These calculated values have been blurred a little, so none is exact

We ran approximate HSE06 on La on Hf's site in monoclinic HfO2 and found that its thermodynamic 0/-1 level above the valence band is 0.6 eV.
We ran approximate HSE06 on N on Se's site next to interstitial H in zinc-blende ZnSe and found that its pair binding energy for a Fermi level at the valence band's top is 1.95 eV.
When Mg on the B sublattice in the first coordination shell of a vacancy on the B sublattice in zinc-blende BN is calculated with approximate HSE06 (remark: Mg_B–v_B can rearrange into a lower defect), the pair binding energy (Mg_B(-1) + v_B(-1) → Mg_B–v_B(-2)) is -0.29 eV.
When the N_O-S_O pair in α-quartz SiO2 (P3221) is calculated with approximate HSE06, the depth of the 0/-1 level below the CBM is 4.17 eV.
When Si migration by the vacancy mechanism in La2O3 (P-3m1) (hexagonal, on La's site, paired with a vacancy of La, charge -2) is calculated with approximate r2SCAN (remark: The lowest form's or the saddle's largest moves, in the smaller cell and then in HSE06, add up to over 0.8 Å, so HSE06's value is less sure), the activation energy for migration (within the (0 0 1) plane) is 2.18 eV.
We ran approximate HSE06 on Si in place of one Al atom paired with a N atom at an interstitial site in wurtzite AlN and found that its binding energy (positive if they attract) (Si_Al(+1) + N_i(+1) → Si_Al–N_i(+2)) is -0.42 eV.
When P substituting for Ge and one C atom in place of a host Si atom side by side in zinc-blende SiGe (F-43m) (an ordered alloy) is calculated with approximate HSE06 (remark: C_Si–P_Ge(0) can rearrange into a lower defect; C_Si(0) can rearrange into a lower defect), the binding energy (positive if they attract) (C_Si(0) + P_Ge(+1) + e⁻ → C_Si–P_Ge(0)) is 0.14 eV.
We ran approximate HSE06 on a nearest-neighbor pair of a H_i interstitial and a N atom occupying an O site in cassiterite (SnO2) and found that its association energy for N_O(+1) + H_i(+1) → N_O–H_i(+2) is 0.97 eV.
We ran approximate r2SCAN on B interstitial [+3] in ZrO2 (P42/nmc) (tetragonal) (remark: With this defect the whole of the smaller supercell can distort from the tetragonal structure, and fall in r2SCAN by 0.2 eV) and found that its activation energy for migration (within the (0 0 1) plane) is 1.39 eV.
When interstitially diffusing Pd [+2] in GaN (wurtzite, unpaired electrons: 2) is calculated with approximate r2SCAN (remark: If the spin changes on the way, to 0 unpaired electrons, the barrier in r2SCAN could be as low as 0.41 eV; If the spin changes on the way, to 0 unpaired electrons, the barrier in HSE06 could be as low as 0.44 eV), the migration barrier (within the (0 0 1) plane) is 1.25 eV.
We ran approximate HSE06 on N on O's site next to Si on Al's site in α-Al2O3 and found that its binding energy (positive if they attract) (N_O(0) + Si_Al(+1) → N_O–Si_Al(+1)) is 0.27 eV.
We ran approximate HSE06 on Bi replacing a Si atom in silicon and found that its ε(+1/0) measured down from the conduction band edge is 0.12 eV.
When F replacing an O atom next to a Si_In substitution in bixbyite In2O3 is calculated with approximate HSE06, the binding energy when E_F lies at mid-gap is 0.32 eV.
When the 1NN complex of substitutional Ti on the Si site with Al occupying one Si site in 4H-SiC is calculated with approximate HSE06 (remark: a level of Al_Si(0) may be missing), the binding energy of the neutral pair is -0.24 eV.
We ran approximate HSE06 on a single As atom replacing Te with a single H interstitial as its nearest neighbour in zinc-blende CdTe and found that its E_B (neutral) is 2.94 eV.
We ran approximate HSE06 on Au(i)(+1) in GaP (F-43m) (zinc-blende) and found that its activation energy for migration (in all three dimensions) is 0.02 eV.
We ran approximate HSE06 on Zn_int^+2 in AlAs (zinc-blende) and found that its long-range migration barrier (in all three dimensions) is 0.18 eV.